Output of a DFT surrogate for possibly hypothetical materials:

With ML-r2SCAN+D3, we obtain for non-crystalline Ge₈As₁₉S₇₃ (remark: a learned potential made the glass) a formation energy E_f of -0.07 eV/atom.

With ML-r2SCAN, we obtain for non-crystalline Si₀.₇₅La₀.₂₅O₁.₆₃₃N₀.₁₆₁ (remark: a learned potential made the glass) a formation energy E_f of -2.93 eV/atom.

With ML-r2SCAN+D3, we obtain for non-crystalline Ga₂₀As₃₉S₄₁ (remark: a learned potential made the glass) a formation energy E_f of -0.27 eV/atom.

With ML-r2SCAN, we obtain for non-crystalline (SiO₂)₀.₅₁(Y₂O₃)₀.₁₈₃(La₂O₃)₀.₁₂₄(MgO)₀.₁₈₃ (remark: a learned potential made the glass) a formation energy E_f of -3.36 eV/atom.

Calculations on non-crystalline Ga₇Ge₆Te₈₇ with ML-r2SCAN+D3 (remark: a learned potential made the glass) yield a formation energy E_f of 0.04 eV/atom.

With ML-r2SCAN, we obtain for amorphous Si41Al30Sr19Ti10 oxynitride with 34% N (remark: a learned potential made the glass) a formation energy E_f of -2.43 eV/atom.

Calculations on non-crystalline (SiO₂)₀.₈₁(La₂O₃)₀.₁₁₉(Ta₂O₅)₀.₀₇₁ with ML-r2SCAN (remark: a learned potential made the glass) yield a formation energy E_f of -3.08 eV/atom.

Calculations on non-crystalline Ge₂₃Si₉Te₄₄Se₂₄ with ML-r2SCAN+D3 (remark: a learned potential made the glass) yield a formation energy E_f of -0.06 eV/atom.

With ML-r2SCAN+D3, we obtain for non-crystalline Si₁₅Te₇₇Se₈ (remark: a learned potential made the glass) a formation energy E_f of 0.03 eV/atom.

With ML-r2SCAN, we obtain for amorphous La38Si37Y25 oxide (remark: a learned potential made the glass) a formation energy E_f of -3.47 eV/atom.

Calculations on non-crystalline Ga₂₈Si₆Te₃₇Se₂₉ with ML-r2SCAN+D3 (remark: a learned potential made the glass) yield a formation energy E_f of -0.30 eV/atom.

With ML-r2SCAN, we obtain for non-crystalline (La₂O₃)₀.₂₆₅(Sc₂O₃)₀.₂₅(SiO₂)₀.₄₈₅ (remark: a learned potential made the glass) a formation energy E_f of -3.47 eV/atom.

With ML-r2SCAN, we obtain for amorphous Si49Al38La13 oxynitride with 22% N (remark: a learned potential made the glass) a formation energy E_f of -2.65 eV/atom.

With ML-r2SCAN+D3, we obtain for non-crystalline Ga₄₃Ge₂₆Se₃₁ (remark: a learned potential made the glass) a formation energy E_f of -0.33 eV/atom.

With ML-r2SCAN, we obtain for non-crystalline (Al₂O₃)₀.₃₂₅(MgO)₀.₅₁₇(SiO₂)₀.₁₅₉ (remark: a learned potential made the glass) a formation energy E_f of -3.01 eV/atom.

Calculations on non-crystalline Te₈₈Se₁₂ with ML-r2SCAN+D3 (remark: a learned potential made the glass) yield a formation energy E_f of 0.11 eV/atom.